Machine-learning estimates, not calculations

Compound; Space group; System; Functional; Remark; Result
ZnS; F-43m; Sb migration by the interstitial mechanism, zinc-blende, charge +1; surrogate DFT-r2SCAN; -; migration barrier 0.78 eV
fluorite-type cobalt disilicide; Fm-3m, cubic; Si-vacancy-assisted migration of Si-site F; ML-DFT-r2SCAN; -; migration barrier 2.07 eV
Si (silicon); -; complex formed by a substitutional In atom and a N interstitial defect (In_Si–N_i); surrogate DFT-HSE06; -; binding energy of the complex (Fermi level in the middle of the gap, positive = bound) 1.02 eV
c-indium(III) oxide; -; complex formed by substitutional Cd on the In site and a vanadium interstitial defect; surrogate DFT-HSE06; -; binding energy of the complex (Fermi level at the host's own trapped hole's level, positive = bound) 0.78 eV
diamond-cubic Ge; Fd-3m; N on Ge's site next to interstitial Cr; ML-DFT-HSE06; -; binding energy of the complex ((N_Ge–Cr_i)[0] from N_Ge[-1] + Cr_i[+1], positive = bound) 1.67 eV
alpha-quartz silicon dioxide; -; complex formed by substitutional Li on the Si site and substitutional Mg on the Si site (Li_Si–Mg_Si); estimated DFT-HSE06; -; binding energy of the complex (Fermi level in the middle of the gap, positive = bound) 0.47 eV
monoclinic zirconium dioxide; P21/c, monoclinic; complex formed by substitutional Ta on the Zr site and substitutional Ta on the Zr site (Ta_Zr–Ta_Zr); ML-DFT-HSE06; -; binding energy of the complex ((Ta_Zr–Ta_Zr)[+1] from Ta_Zr[0] + Ta_Zr[+1], positive = bound) 0.11 eV
4H-silicon carbide; -; complex formed by substitutional Br on the C site and substitutional vanadium on the Si site; estimated DFT-HSE06; shallow levels aren't counted; charge-state transition level (+4/+3) under the CBM 3.12 eV
AlN (aluminum nitride); -; complex formed by substitutional Sn on the Al site and substitutional Sr on the Al site (Sn_Al–Sr_Al); ML-predicted DFT-HSE06; -; binding energy of the complex ((Sn_Al–Sr_Al)[0] from Sn_Al[+1] + Sr_Al[-1], positive = bound) 0.53 eV
rutile titania; P42/mnm, tetragonal; F_i migration, +1 charge state; ML-predicted DFT-r2SCAN; -; migration barrier 1.5 eV
ordered Hf0.5Zr0.5O2; Pc, monoclinic; complex formed by substitutional Cu on the Zr site and substitutional F on the O site (Cu_Zr–F_O), an ordered alloy; ML-estimated DFT-HSE06; -; binding energy of the complex ((Cu_Zr–F_O)[-4] from Cu_Zr[-3] + F_O[-1], positive = bound) 0.66 eV
α-quartz germania; P3121, trigonal; As_i migration, +1 charge state; ML-predicted DFT-HSE06; -; migration barrier 0.84 eV